Learned estimates of DFT results for known or invented materials (not simulated directly)

Calculations on melt-quenched amorphous Ga–Se–S (18 at.% Ga, 70 at.% Se and 12 at.% S) with ML-r2SCAN+rVV10 (remark: a learned potential made the glass) yield an energy of formation from the elements of -0.2 eV per atom.
Calculations on the Au interstitial (Au_i) in SnS2 (tin sulfide) (Fd-3m, no. 227) with an ML model of the study of a defect (r2SCAN, against HSE06's band edges) (remark: further charges may be stable) yield a formation energy of the defect with the Fermi level at mid-gap, under growth conditions that favour it of 0.2 eV.
With ML-HSE06 + spin-orbit coupling, we obtain for the InAlP (In content 50%)/CdMgS (Cd content 18.75%) heterojunction (substrate: In0.5Ga0.5P(001)) (remark: this method failed a lab check) a conduction band offset Ec(Cd0.1875Mg0.8125S) − Ec(In0.5Al0.5P) of 0.1 eV.
With ML-r2SCAN, we obtain for the (310) facet of C6H6Br2O3 (C2/c, no. 15) an IP of 6.1 eV.
Calculations on Ni as a dilute alloying solute in Zr (P63/mmc, no. 194) with ML-r2SCAN yield a solution energy referenced to the solute's elemental chemical potential of 0.6 eV.
Calculations on the In (110)/RuSi (100) interface with ML-r2SCAN+rVV10 (remark: this method failed a lab check) yield an interface separation energy of 2.3 J/m².
Calculations on La2HfO2S3 (Pnma, no. 62) with ML-r2SCAN yield an αV/3 at 300 K of 10 ppm/°C.
Calculations on the (010) facet of La-Mg-Al compound LaMg4Al2 (Cm, no. 8) with ML-r2SCAN yield a WF of 3.6 eV.
Calculations on melt-quenched amorphous hafnium yttrium oxide (Y/(Hf+Y) = 0.09) with ML-r2SCAN+rVV10 (remark: a learned potential made the glass) yield an energy of formation from the elements of -3.7 eV per atom.
With ML-r2SCAN, we obtain for Ti as a dilute alloying solute in Mn (I-43m, no. 217) a solution energy referenced to the solute's elemental chemical potential of -0.5 eV.
With ML-r2SCAN, we obtain for 3C-SiC (001) covered by ZrMo2 a γ_int of 1.6 J/m².
With ML-r2SCAN+rVV10, we obtain for Al (001) deposited on Pd-terminated PdCoO2 (0001) (remark: this method failed a lab check) a work of interfacial separation per unit area of 5.5 J/m².
Calculations on the (010) surface of Bi2Rh4O9 (Pbam) with ML-BEEF-vdW, on RPBE's structures yield a CO adsorption energy (BEEF-vdW) of -1.5 eV.
Calculations on P63/mcm Nb5N6(0001) on Pmc21 AlInN2(010) [wurtzite (10-10)] with ML-r2SCAN+rVV10 with HSE06 band edges (remark: this method failed a lab check) yield a Schottky barrier height for electrons of 0.3 eV.
Calculations on the (11-20) facet of SrPtO3 (strontium platinum oxide) (P63mc, no. 186) (from the bulk band edges) with ML-HSE06 yield an IP of 6.3 eV.
Calculations on the Na-Sc-Cu compound NaScCu (P-3m1, no. 164) with ML-r2SCAN, quasi-harmonic to first order yield a direction-averaged linear expansion coefficient αL(300 K) computed with the r2SCAN functional of 24 ppm/°C.
With ML-r2SCAN, we obtain for the (10-10) facet of Ho-Ni-Pb compound Ho5NiPb3 (P63/mcm, no. 193) a surface formation energy of 1.0 J/m².
With ML-r2SCAN, we obtain for the In-Hf-Zn-Al compound InHf3Zn2Al18 (Pmmm, no. 47) an estimated electronic band gap of 0.0 eV.
Calculations on Ti2Cr2S2O3 (Cm, no. 8) with ML-r2SCAN yield a formation energy from the elements of -2.1 eV per atom.
Calculations on bilayer TiSb3 (group 151) with ML-r2SCAN+rVV10 (remark: this method failed a lab check) yield a separation work of 0.41 J/m².
Calculations on IrP2O7 (P-1, no. 2) with ML-HSE06 yield a high-frequency dielectric constant of 3.5.
With ML-r2SCAN+rVV10, we obtain for melt-quenched amorphous Si-Sc-Nb-Zr-O-N (cation ratio Si:Sc:Nb:Zr = 84:6:6:4, N/(N+O) = 0.8) (remark: a learned potential made the glass) an E of 202 GPa.
Calculations on the (001) surface of KVO2(OH)2 (C2/c) with ML-r2SCAN+rVV10 yield an IP of 6.8 eV.
Calculations on Sb5Se5S2 (P-3m1, no. 164) with ML-r2SCAN+rVV10 yield a plasma frequency ωp of 2.2 eV.
Calculations on NbZnAuF13 (niobium zinc gold fluoride) (P-1, no. 2) with ML-G0W0 with spin-orbit coupling yield an estimated electronic band gap of 4.3 eV.
With ML-r2SCAN, we obtain for melt-quenched amorphous Ge–Te–Se–S (32 at.% Ge, 35 at.% Te, 18 at.% Se and 15 at.% S) (remark: a learned potential made the glass) a dielectric constant κ (static) of 15.
With ML-r2SCAN, we obtain for (Pb,Ti)Ox-inserted amorphous SiO2/HfO2 (inserted cations: 75% Pb, 25% Ti) (remark: a learned potential made the glass; this method failed a lab check; the HfO2 is largely crystalline) a Vth shift of -0.74 V.
Calculations on the Mn-Zn-Ga compound Mn4ZnGa3 (Pmmm, no. 47) with ML-r2SCAN yield a plasma frequency ωp of 3.9 eV.
Calculations on melt-quenched amorphous Si-Zr-O-N (cation ratio Si:Zr = 85:15, N/(N+O) = 0.15) with ML-r2SCAN (remark: a learned potential made the glass) yield a dielectric constant κ (static) of 5.8.
Calculations on the (001) surface of SrLuF5 (Pm) (from the bulk band edges) with ML-r2SCAN yield an IP of 8.0 eV.
Calculations on R-3m AgScO2(01-12) on Fm-3m CaO(100) with ML-r2SCAN+rVV10 with HSE06 band edges yield a valence band offset Ev(AgScO2) − Ev(CaO) of 0.3 eV.
Calculations on Sn on Be's site in Ag2BeSnS4 (I-4) with ML-HSE06 (remark: further charges may be stable) yield an E(0/+) - E_VBM of 1.3 eV.